ML-r2SCAN predicts that SiO2/HfO2 (amorphous, oxide dipole layer with Nb/Tl = 75/25) (remark: a learned potential made the glass; this method failed a lab check; the HfO2 is largely crystalline) has a ΔV_th of -0.426 V.
ML-r2SCAN gives SiO2/HfO2 (amorphous, oxide dipole layer with Lu/Sr = 50/50) (remark: a learned potential made the glass; this method failed a lab check; the HfO2 is largely crystalline) a ΔV_th of -0.751 V.
ML-r2SCAN predicts that SiO2/HfO2 (amorphous, oxide dipole layer with Th/Ca = 75/25) (remark: a learned potential made the glass; this method failed a lab check; the HfO2 is largely crystalline) has a ΔV_th of -0.536 V.
ML-r2SCAN gives amorphous SiO2/HfO2 with an oxide layer of 50% In and 50% Na (remark: a learned potential made the glass; this method failed a lab check; the HfO2 is largely crystalline) a ΔV_th of -0.976 V.
ML-r2SCAN predicts that SiO2/HfO2 (amorphous, oxide dipole layer with Be/Lu = 75/25) (remark: a learned potential made the glass; this method failed a lab check; the HfO2 is largely crystalline) has a ΔV_th of -0.034 V.
ML-r2SCAN gives SiO2/HfO2 (amorphous, oxide dipole layer with Lu/Y = 50/50) (remark: a learned potential made the glass; this method failed a lab check; the HfO2 is largely crystalline) a ΔV_th of -0.312 V.
ML-r2SCAN gives amorphous SiO2/HfO2 with an oxide layer of 75% Sn and 25% Na (remark: a learned potential made the glass; this method failed a lab check; the HfO2 is largely crystalline) a ΔV_th of -0.449 V.
ML-r2SCAN predicts that amorphous SiO2/HfO2 with an oxide layer of 75% Cu and 25% Y (remark: a learned potential made the glass; this method failed a lab check; the HfO2 is largely crystalline) has a ΔV_th of -0.518 V.